Machine-learning estimates, not calculations

diamond cubic silicon (Fd-3m, no. 227), vacancy-Fe pair (v(Si)–Fe(i)) | surrogate HSE06 hybrid DFT (remark: shallow levels aren't counted) | (+/0) defect level below the bottom of the conduction band: 1.02 eV
baddeleyite (zirconium dioxide), Cd-La pair (Cd(Zr)–La(Zr)) | ML-estimated HSE06 hybrid DFT (remark: shallow levels aren't counted) | (2+/+) defect level below the bottom of the conduction band: 5.04 eV
sinoite (disilicon dinitride oxide), W-Ni pair (W(Si)–Ni(i)) | estimated HSE06 hybrid DFT (remark: shallow levels aren't counted) | (-/2-) defect level below the bottom of the conduction band: 0.83 eV
α-quartz silicon dioxide, N-N pair (N(i)–N(i)) | ML-estimated HSE06 hybrid DFT (remark: shallow levels aren't counted) | (0/2-) defect level below the bottom of the conduction band: 2.22 eV
wurtzite GaN (P63mc), As on Ga's site next to Ge on Ga's site | surrogate HSE06 hybrid DFT (remark: shallow levels aren't counted) | (3+/+) defect level below the bottom of the conduction band: 1.23 eV
ferroelectric orthorhombic hafnia, Y-Cu pair (Y(Hf)–Cu(i)) | estimated HSE06 hybrid DFT (remark: shallow levels aren't counted) | (+/0) defect level below the bottom of the conduction band: 3.6 eV
beta-Ga2O3 (C2/m), Cd on Ga's site next to Cd on Ga's site | estimated HSE06 hybrid DFT (remark: shallow levels aren't counted) | (0/-) defect level below the bottom of the conduction band: 3.06 eV
hafnium orthosilicate (HfSiO4) (I41/amd, no. 141), Al-Ta pair (Al(Hf)–Ta(Si)) | ML-predicted HSE06 hybrid DFT (remark: shallow levels aren't counted) | (+/0) defect level below the bottom of the conduction band: 6.8 eV
sapphire (aluminum oxide), Mg-Co pair (Mg(Al)–Co(i)) | ML-estimated HSE06 hybrid DFT (remark: shallow levels aren't counted) | (0/-) defect level below the bottom of the conduction band: 0.99 eV
zinc blende indium(III) phosphide (F-43m, no. 216), Ga-Sn pair (Ga(P)–Sn(In)) | surrogate HSE06 hybrid DFT (remark: shallow levels aren't counted) | (+/0) defect level below the bottom of the conduction band: 0.88 eV
rhombohedral LAO, B-Mg pair (B(Al)–Mg(Al)) | ML-HSE06 hybrid DFT (remark: shallow levels aren't counted) | (2+/+) defect level below the bottom of the conduction band: 5.12 eV
C (Fd-3m), N on C's site next to O on C's site | surrogate HSE06 hybrid DFT (remark: shallow levels aren't counted) | (0/-) defect level below the bottom of the conduction band: 1.88 eV
HZO (HfZrO4) (Pc, no. 7), P-vacancy pair (P(Zr)–v(Hf)), an ordered alloy | surrogate HSE06 hybrid DFT (remark: shallow levels aren't counted) | (3-/5-) defect level below the bottom of the conduction band: 0.54 eV
zinc blende gallium(III) arsenide, Si-C pair (Si(As)–C(i)) | ML-estimated HSE06 hybrid DFT (remark: shallow levels aren't counted) | (+/0) defect level below the bottom of the conduction band: 0.77 eV
h-BN (P63/mmc), Na on B's site next to interstitial K | surrogate HSE06 hybrid DFT (remark: shallow levels aren't counted) | (+/0) defect level below the bottom of the conduction band: 4.55 eV
4H-silicon carbide, Be-Mn pair (Be(Si)–Mn(i)) | ML-predicted HSE06 hybrid DFT (remark: shallow levels aren't counted) | (2+/+) defect level below the bottom of the conduction band: 3.11 eV
diamond-cubic germanium, B-Pt pair (B(Ge)–Pt(Ge)) | ML-HSE06 hybrid DFT (remark: shallow levels aren't counted) | (-/2-) defect level below the bottom of the conduction band: 0.03 eV